crystal & space group & system & theory & remark & result \\
\hline
lanthanum tantalate (LaTaO$_4$) & P2$_1$/c, No. 14 & fluorine replacing oxygen, growth conditions most conducive to defect formation & ML-r2SCAN with HSE06 band edges & further charges may be stable & formation energy for E$_F$ in the middle of the band gap -1.27 eV \\
amorphous SiO$_2$/HfO$_2$ interface with 10.9×10¹⁴ cations per cm² (50% B, 50% Nb) added as an oxide layer & - & - & ML-r2SCAN & a learned potential made the glass; this method failed a lab check; the HfO2 is largely crystalline & V$_{th}$ shift -0.192 V \\
In$_{0.8125}$Ga$_{0.1875}$As/In$_{0.125}$Al$_{0.875}$As$_{0.25}$Sb$_{0.75}$, (001) orientation, at the in-plane lattice constant of In$_{0.875}$Al$_{0.125}$As & - & - & ML-HSE06 with spin–orbit coupling & this method failed a lab check & conduction band offset of In$_{0.125}$Al$_{0.875}$As$_{0.25}$Sb$_{0.75}$ with respect to In$_{0.8125}$Ga$_{0.1875}$As 1.27 eV \\
amorphous BeZrO3 on Si & - & - & ML-r2SCAN with hybrid band edges & a learned potential made the glass; this method failed a lab check & conduction band offset (BeZrO$_3$ relative to Si) 1.52 eV \\
In0.9375Ga0.0625P/Cd0.125Mg0.875S on GaP(110) & - & - & ML-HSE06 with spin–orbit coupling & this method failed a lab check & valence band offset of In$_{0.9375}$Ga$_{0.0625}$P with respect to Cd$_{0.125}$Mg$_{0.875}$S 2.10 eV \\
Mg$_3$BaO$_4$ & Pm-3m, No. 221 & - & ML-r2SCAN+U & without LO-TO splitting & highest Γ-point phonon frequency 515 1/cm \\
Ba$_3$Sr$_4$Ca$_3$V$_6$O$_{25}$ & P3, No. 143 & - & ML-r2SCAN & - & static dielectric constant κ 15.9 \\
Ba$_2$InSbTe$_5$ & Pnma, No. 62 & (1 2 0)-oriented surface & ML-r2SCAN & - & ionization potential (IP) 4.72 eV \\
Ti$_2$Mo$_3$Si$_3$ & P-62m, No. 189 & - & ML-r2SCAN & - & predicted electronic band gap 0.00 eV \\
rock-salt LiI(100)/hexagonal WSe$_2$(0001) & - & - & ML-r2SCAN+rVV10 with HSE06 band edges & - & valence band offset of LiI with respect to WSe$_2$ -1.10 eV \\
ZnRe$_4$Ni$_2$N$_2$O$_{22}$ & Cmcm, No. 63 & (0 1 0)-oriented surface & ML-r2SCAN+U & - & ionization potential (IP) 8.32 eV \\
Pbcm PbO(100) on P42/mnm SnO2(100), fit 3 & - & - & ML-r2SCAN+rVV10 & this method failed a lab check & ideal work of separation 0.33 J m⁻² \\
MgZn$_4$Si$_3$O$_{13}$ & P4/nmm, No. 129 & (1 0 2)-oriented surface & ML-r2SCAN & - & E$_{surf}$ 1.02 J m⁻² \\
Pt$_3$Sn(111)/WSi$_2$(110) (molybdenum disilicide structure) interface & - & - & ML-r2SCAN+rVV10 & this method failed a lab check & ideal work of separation 3.58 J m⁻² \\
Hf(0001)/ZrSiO$_4$(100) (zircon structure) interface & - & - & ML-r2SCAN+rVV10 with HSE06 band edges & - & electron Schottky barrier 1.55 eV \\
HgCd$_2$Te$_2$Se & Cmc2$_1$, No. 36 & (1 0 0)-oriented surface, from the bulk band edges & ML-HSE06 & - & ionization potential (IP) 5.69 eV \\
Mn$_2$Cu$_3$Au$_4$ & C2/m, No. 12 & (0 0 1)-oriented surface & ML-r2SCAN & - & H$_2$O adsorption energy (r2SCAN) -0.47 eV \\
YScPdSi$_2$ & P4$_2$/mcm, No. 132 & - & ML-r2SCAN & - & plasma frequency ω$_p$ 2.71 eV \\
cubic SrCl$_2$(111) on cubic CsBr(110), coincidence cell 2 & - & - & ML-r2SCAN+rVV10 & this method failed a lab check & ideal work of separation 0.25 J m⁻² \\
Sr0.5Pb0.5HfO3/KTa0.5Nb0.5O3 on SrTiO3(001) & - & - & an ML model of a dielectric-dependent hybrid with spin–orbit coupling & this method failed a lab check & valence band offset of Sr$_{0.5}$Pb$_{0.5}$HfO$_3$ with respect to KTa$_{0.5}$Nb$_{0.5}$O$_3$ 1.11 eV \\
Po$_3$Se$_4$ & Fd-3m, No. 227 & neutral selenium vacancy, Se-rich chemical potentials & ML-r2SCAN & - & defect formation energy 0.61 eV \\
UFe8Mn4 & #139 & - & ML-r2SCAN & - & formation energy per atom 0.10 eV/atom \\
Ba5IrAg & C2/c & - & ML-r2SCAN & - & plasma frequency ω$_p$ 1.51 eV \\
CsNaSe & P4/nmm, No. 129 & (0 0 1)-oriented surface & ML-r2SCAN & - & E$_{surf}$ 0.11 J m⁻² \\
Sn(100)/LiCl(001) (rock salt structure) interface & - & - & ML-r2SCAN+rVV10 with HSE06 band edges & - & electron Schottky barrier 4.02 eV \\
Sc$_3$RuC$_4$/AlGaN$_2$(10-10) interface & - & - & ML-r2SCAN & - & interfacial energy γ 0.76 J m⁻² \\
Cu$_2$GaMoO$_4$ & P-3m1, No. 164 & (01-11)-oriented surface, from the bulk band edges & ML-HSE06 & - & ionization potential (IP) 4.70 eV \\
TiMn$_3$Na$_8$Zr$_{48}$ & P1, No. 1 & - & ML-r2SCAN & - & formation energy per atom 0.10 eV/atom \\
boron phosphide (BP) & P6$_3$mc, No. 186 & rhodium replacing boron, growth conditions most conducive to defect formation & ML-r2SCAN with HSE06 band edges & further charges may be stable & formation energy for E$_F$ in the middle of the band gap 3.42 eV \\
Ni$_3$V$_2$S$_8$ & Pnma, No. 62 & - & ML-r2SCAN & - & B$_0$ 42.8 GPa \\
a-Te-Ge-Sb (16 at.% Ge and 11 at.% Sb, balance Te) & - & - & an ML model of a learned potential & - & specific mass 5.62 g/cm3 \\
VSe$_4$ & P4/mcc, No. 124 & - & ML-r2SCAN & - & bulk resistivity at room temperature 93 μΩ·cm \\